Machine-learning estimates, not calculations

crystal, symmetry, system, theory, result
GaInO4Zn, "P2/m, monoclinic", "Ca_Ga-Al_In complex, chemically ordered alloy", ML-predicted HSE06, association energy (positive = bound) for Al_In^{×} + Ca_Ga^{•} -> (Al_In-Ca_Ga)^{•} 0.47 eV
θ-Al2O3, "C2/m, monoclinic", Y_Al-N_O complex, estimated HSE06, association energy (positive = bound) for N_O^{×} + Y_Al^{×} -> (N_O-Y_Al)^{×} -0.07 eV
rutile GeO2, P42/mnm, N on O's site next to interstitial K, ML-predicted HSE06, association energy (positive = bound) for neutral pair from neutral constituents 2.14 eV
diamond cubic Si, "Fd-3m, cubic", Co_i-C_i complex, ML-predicted HSE06, association energy (positive = bound) for C_i^{×} + Co_i^{•} -> (C_i-Co_i)^{•} 0.99 eV
beta-Ga2O3, C2/m, Si on Ga's site next to interstitial N, ML-predicted HSE06, association energy (positive = bound) for Fermi level at the host's own trapped hole's level -0.81 eV
cubic CeO2, -, Sc_Ce-C_O complex, ML-estimated HSE06, association energy (positive = bound) for C_O^{••} + Sc_Ce′ -> (C_O-Sc_Ce)^{•} 1.48 eV
wurtzite AlN, P63mc, O on N's site next to Y on Al's site, estimated HSE06, association energy (positive = bound) for neutral pair from neutral constituents 0.92 eV
monoclinic HfO2, "P2_1/c, monoclinic", W_Hf-Se_O complex, ML-predicted HSE06, association energy (positive = bound) for Se_O^{••••} + W_Hf^{••} -> (Se_O-W_Hf)^{••••••} -1.34 eV
α-OSn, "P4/nmm, tetragonal", K_Sn-Be_Sn complex, surrogate HSE06, association energy (positive = bound) for E_F at midgap 0.65 eV
bixbyite In2O3, Ia-3, C on O's site next to Sc on In's site, ML-predicted HSE06, association energy (positive = bound) for neutral pair from neutral constituents 0.21 eV
C, Fd-3m, Si on C's site next to Sn on C's site, surrogate HSE06, association energy (positive = bound) for neutral pair from neutral constituents -3.18 eV
4H-SiC, P63mc, B on Si's site next to In on Si's site, estimated HSE06, association energy (positive = bound) for B_Si′ + In_Si′ -> (B_Si-In_Si)′′ -0.32 eV